Estimates for ideal, clean interfaces

Q: What does surrogate r2SCAN+rVV10 give for Fm-3m Ir2P(111) on R-3c Ga2O3(0001) (remark: this method failed a lab check: work of separation)?
A: The separation work is 1.17 J m⁻².

Q: What does surrogate r2SCAN+rVV10 give for ScS (100) [Fm-3m] on top of CaTiO3 (001) [Pnma] (remark: this method failed a lab check: work of separation)?
A: The separation work is 1.19 J m⁻².

Task: estimate the surrogate r2SCAN+rVV10 result for Fe (110) [Im-3m] on top of HfH2 (101) [I4/mmm].
Answer: separation work 3.46 J m⁻²

Task: estimate the surrogate r2SCAN+rVV10 result for Pm-3m PdCu3(110) on Pnma NiGe(001).
Answer: separation work 3.15 J m⁻²

Task: estimate the surrogate r2SCAN+rVV10 result for P-31c Ti3O(0001) on Cmcm Ca3VN3(010) (remark: this method failed a lab check: work of separation).
Answer: separation work 1.92 J m⁻²

Q: What does surrogate r2SCAN+rVV10 give for SiC2N4 (110) [Pn-3m] on top of Ca3BiN (110) [Pm-3m]?
A: The separation work is 1.12 J m⁻².

Task: estimate the surrogate r2SCAN+rVV10 result for MgAl2O4 (100) [Fd-3m] on top of BiOCl (001) [P4/nmm].
Answer: separation work 0.82 J m⁻²

Q: What does surrogate r2SCAN+rVV10 give for Bi2TeO6 (110) [Cmce] on top of CaAl4O7 (100) [C2/c]?
A: The separation work is 2.4 J m⁻².

Task: estimate the surrogate r2SCAN+rVV10 result for Pm-3m TmIn3(110) on Pm-3m K3AuO(110) (remark: this method failed a lab check: work of separation).
Answer: separation work 0.92 J m⁻²

Task: estimate the surrogate r2SCAN+rVV10 result for Cmc21 Si2N2O(110) on R-3c ScBO3(10-11).
Answer: separation work 1.83 J m⁻²

Q: What does surrogate r2SCAN+rVV10 give for P63mc CdS(0001)A on P-3m1 SrZn2P2(0001)?
A: The separation work is 0.73 J m⁻².

Q: What does surrogate r2SCAN+rVV10 give for I-4 Cu2ZnSnS4(001) on Pna21 CdP2(100)?
A: The separation work is 0.79 J m⁻².